Estimates from a network trained on simulations (not calculations).

Crystal & Symmetry & Functional & Magnetization [T] \\
\hline
triclinic LiPuF₅ & P1̄ & ML-DFT (r2SCAN) & 0.442 \\
tetragonal Sr₂Mn₂PSbH₂ & P4mm & ML-hybrid DFT (HSE06) & 0.002 \\
trigonal LiCaCrH₆ & P3̄1c & ML-hybrid DFT (HSE06) & 0.002 \\
SrLaAcCo2ThO8 & P4mm & ML-r2SCAN+U & 0.002 \\